# Values estimated by a neural network (not calculations)

LiSnTe2 (C2/c), (11-1) surface
functional: ML-r²SCAN+rVV10
work function: 4.82 eV

Y2ZnBi (P4/mmm), (110) surface
functional: ML-DFT-r2SCAN
work function: 3.54 eV

V2MoPd (P4/nmm), (112) surface
functional: ML-DFT-r2SCAN
work function: 4.28 eV

Ti24O7N20 (P-31m), (0001) surface
functional: ML-DFT-r2SCAN
work function: 5.11 eV

Ho4PtCd (F-43m), (210) surface
functional: ML-DFT-r2SCAN
work function: 3.26 eV

Ca2MgPd6 (Fm-3m), (100) surface
functional: ML-DFT-r2SCAN
work function: 3.78 eV

Pd3AlBi (P21/m), (100) surface
functional: ML-r²SCAN+rVV10
work function: 4.36 eV

Ho2SbO2 (I4/mmm), (211) surface
functional: ML-DFT-r2SCAN
work function: 3.69 eV